Predictions of a model fitted to DFT for materials that may not exist (not calculations):

Ga₄Ru₄MnZr in P4/mmm | ML-r2SCAN | K0 185 GPa
HfCaCs₂GeO₆ in P1̄, calcium vacancy hopping, ion charge: 2, path: the easiest | ML-r2SCAN on a learned potential's paths | diffusion barrier 1.85 eV
ThNaRbBr₆ in P3̄1c | ML-r2SCAN+rVV10 | predicted energy gap 4.64 eV
Nd3NbO7 in Cmcm | ML-r2SCAN | K0 146 GPa
amorphous Al₀.₅₅Hf₀.₂₈Zr₀.₁₇O₁.₇₂ | ML-r2SCAN (remark: a learned potential made the glass) | static dielectric constant 14.2
B1 NaI(100) on a cubic Na₂Se(110) substrate | ML-r2SCAN+rVV10 with HSE06 band edges | valence-band offset (NaI minus Na₂Se) -0.72 eV
Ni₃TlS₃ in R3̄ | ML-r2SCAN+rVV10 | predicted energy gap 0.00 eV
Co₆Zn₁₀Mn₃La₆Sr₂ in P1 | ML-r2SCAN | shear elastic modulus 24.1 GPa
rhombohedral AlF₃(112̄0) with a TiSi₂(010) (Fddd) overlayer | ML-r2SCAN+rVV10 with HSE06 band edges (remark: this method failed a lab check) | Ec − EF at the interface 2.86 eV
(201) Ti₂Nb₂Ta surface in P4/mbm | ML-r2SCAN | workfunction 4.12 eV
(110) CuGa₂Zn₄NaTe₄Se₄ surface in I4̄2m, from the bulk band edges | ML-HSE06 | ionization energy 5.48 eV
GaYN₂ in Imm2 | ML-PBEsol | ΔEf -0.98 eV/atom